# Approximate values from a learned model (not simulated directly)

tetragonal CuAlSe₂(110) with a tetragonal BaNb₄O₆(001) overlayer, fit 3 was studied in ML-r²SCAN+rVV10 with HSE06 band edges (remark: this method failed a lab check), where its Schottky barrier to the conduction band equals 0.86 eV.

Fm-3m Au(100) on Fm-3m LiF(100) was studied in ML-r²SCAN+rVV10 with HSE06 band edges (remark: this method failed a lab check), where its Schottky barrier to the conduction band equals 5.58 eV.

orthorhombic InVO₄(011) with a β-W(100) overlayer was studied in ML-r²SCAN+rVV10 with HSE06 band edges (remark: this method failed a lab check), where its Schottky barrier to the conduction band equals 0.89 eV.

Within ML-r²SCAN+rVV10 with HSE06 band edges, rhombohedral CuAlO₂(011̄2) with an orthorhombic Ru₂Si(010) overlayer (remark: this method failed a lab check) is found to have a Schottky barrier to the conduction band of 1.75 eV.

Within ML-r²SCAN+rVV10 with HSE06 band edges, C-type Lu₂O₃(100) with a γ′-Cu₃Al(100) overlayer (remark: this method failed a lab check) is found to have a Schottky barrier to the conduction band of 2.30 eV.

Within ML-r²SCAN+rVV10 with HSE06 band edges, tetragonal Ga₂Te₅(100) with a face-centered cubic Ag(110) overlayer, fit 3 (remark: this method failed a lab check) is found to have a Schottky barrier to the conduction band of 0.68 eV.

Within ML-r²SCAN+rVV10 with HSE06 band edges, Pnma Nb2C(201) on Pmn21 Ag3AsS4(010) (remark: this method failed a lab check) is found to have a Schottky barrier to the conduction band of 0.72 eV.

Within ML-r²SCAN+rVV10 with HSE06 band edges, Pnnm PtGe2(010) on P4/nmm WO3(001) (remark: this method failed a lab check) is found to have a Schottky barrier to the conduction band of -0.66 eV.

hexagonal MoSe₂(0001) with a monoclinic TaSb₂(101̄) overlayer was studied in ML-r²SCAN+rVV10 with HSE06 band edges (remark: this method failed a lab check), where its Schottky barrier to the conduction band equals 0.82 eV.

Within ML-r²SCAN+rVV10 with HSE06 band edges, orthorhombic Sn₂S₃(101) with a cubic NiAl(110) overlayer, fit 2 (remark: this method failed a lab check) is found to have a Schottky barrier to the conduction band of 0.52 eV.

Within ML-r²SCAN+rVV10 with HSE06 band edges, trigonal CaMg₂N₂(0001) with a tetragonal TiAl(101) overlayer (remark: this method failed a lab check) is found to have a Schottky barrier to the conduction band of 1.95 eV.

orthorhombic SrCaSn(001) with an α-Ta(110) overlayer was studied in ML-r²SCAN+rVV10 with HSE06 band edges (remark: this method failed a lab check), where its Schottky barrier to the conduction band equals 0.32 eV.

α-B₆O(0001) with a cubic LaSb(100) overlayer was studied in ML-r²SCAN+rVV10 with HSE06 band edges (remark: this method failed a lab check), where its Schottky barrier to the conduction band equals 0.27 eV.

rhombohedral GeSb₂Te₄(0001) with an α-Al(110) overlayer was studied in ML-r²SCAN+rVV10 with HSE06 band edges (remark: this method failed a lab check), where its Schottky barrier to the conduction band equals -0.13 eV.

Within ML-r²SCAN+rVV10 with HSE06 band edges, trigonal TiS₂(0001) with a fcc Co(110) overlayer (remark: this method failed a lab check) is found to have a Schottky barrier to the conduction band of 0.23 eV.

cubic GaP(100) with an α-Th(111) overlayer was studied in ML-r²SCAN+rVV10 with HSE06 band edges (remark: this method failed a lab check), where its Schottky barrier to the conduction band equals 1.28 eV.

cubic ZnS(100) with a delafossite PtCoO₂(011̄2) overlayer was studied in ML-r²SCAN+rVV10 with HSE06 band edges (remark: this method failed a lab check), where its Schottky barrier to the conduction band equals 2.13 eV.

cubic CdF₂(110) with a cubic YH₂(110) overlayer was studied in ML-r²SCAN+rVV10 with HSE06 band edges (remark: this method failed a lab check), where its Schottky barrier to the conduction band equals -0.03 eV.

Within ML-r²SCAN+rVV10 with HSE06 band edges, rhombohedral GeSb₂Te₄(0001) with a trigonal Ti₃O(101̄1) overlayer (remark: this method failed a lab check) is found to have a Schottky barrier to the conduction band of 0.03 eV.

Pnma HfSi(001) on Fm-3m PbSe(111) was studied in ML-r²SCAN+rVV10 with HSE06 band edges (remark: this method failed a lab check), where its Schottky barrier to the conduction band equals -0.35 eV.

Within ML-r²SCAN+rVV10 with HSE06 band edges, cubic CdF₂(110) with a cubic CoSi(100) overlayer, fit 2 (remark: this method failed a lab check) is found to have a Schottky barrier to the conduction band of 0.48 eV.

tetragonal CuAlS₂(101) with a CsCl-type HoHg(110) overlayer was studied in ML-r²SCAN+rVV10 with HSE06 band edges (remark: this method failed a lab check; 4f levels left out), where its Schottky barrier to the conduction band equals 1.34 eV.

cubic GaN(111)A with a cubic FeCo(110) overlayer was studied in ML-r²SCAN+rVV10 with HSE06 band edges (remark: this method failed a lab check), where its Schottky barrier to the conduction band equals 1.30 eV.

cubic NaBr(100) with a tetragonal WSi₂(101) overlayer was studied in ML-r²SCAN+rVV10 with HSE06 band edges (remark: this method failed a lab check), where its Schottky barrier to the conduction band equals 2.81 eV.